Machine-learning estimates, not calculations

crystal & case & theory & remark & transition level (3-/5-) above Ev [eV] \\
\hline
monoclinic HfO2 & Ca–Li defect pair (Ca_Hf–Li_Hf) & ML-estimated HSE06 & shallow levels aren't counted & 2.53 \\